Estimated by a model fitted to DFT

Q: What does estimated r2SCAN+rVV10 give for rhombohedral MoS2 (0001)/cubic CdS (111)B?
A: The work of separation (WoS) is 0.35 J m-2.

Task: estimate the estimated r2SCAN+rVV10 result for Sn (100)/CrB (111).
Answer: work of separation (WoS) 1.94 J m-2

Q: What does estimated r2SCAN+rVV10 give for Sr (111)/GaN (11−20) (remark: this method failed its lab check)?
A: The interfacial cleavage energy is 1.7 J m-2.

Q: What does estimated r2SCAN+rVV10 give for Dy (0001)/Ca (111)?
A: The work of separation (WoS) is 1.48 J m-2.

Task: estimate the estimated r2SCAN+rVV10 result for Sb2Te (0001)/TiSe2 (0001).
Answer: work of separation (WoS) 0.32 J m-2

Q: What does estimated r2SCAN+rVV10 give for LaCuOSe (101)/Li3Sb (111)?
A: The work of separation (WoS) is 1.13 J m-2.

Q: What does estimated r2SCAN+rVV10 give for I4/mcm W5Si3(110) on Pbcm PbO(100) (remark: this method failed a lab check: work of separation)?
A: The work of separation (WoS) is 0.81 J m-2.

Q: What does estimated r2SCAN+rVV10 give for LaMg3 (111)/MoSi2 (110)?
A: The work of separation (WoS) is 2.42 J m-2.

Q: What does estimated r2SCAN+rVV10 give for CrO2 (101)/MgGeN2 (100) (remark: this method failed a lab check: work of separation)?
A: The work of separation (WoS) is 2 J m-2.

Task: estimate the estimated r2SCAN+rVV10 result for HfMo2 (110)/LiI (110) (remark: this method failed a lab check: work of separation).
Answer: work of separation (WoS) 1.01 J m-2

Q: What does estimated r2SCAN+rVV10 give for cubic ZnS (110)/Sr3P4 (010)?
A: The work of separation (WoS) is 0.9 J m-2.

Q: What does estimated r2SCAN+rVV10 give for hexagonal NbN (10-11)/Al (110)?
A: The work of separation (WoS) is 3.05 J m-2.